Neural-network predictions (not simulated directly).

We ran ML-r2SCAN+rVV10 on the Au (100)/1L-TiS3 junction and found that its unrelaxed work of adhesion is 0.71 J/m^2. When monolayer arsenene on Pb(110) is calculated with ML-r2SCAN+rVV10, the unrelaxed work of adhesion is 0.42 J/m^2.